## InGeTe₃ (space group P3̄1m)
ML-DFT (r2SCAN) results
hole effective mass mp*: 0.57 m_e

## a-Sc₀.₅Si₀.₅O₀.₉₄₉N₀.₅₃₄
an ML model of a learned potential results
density: 3.28 g cm⁻³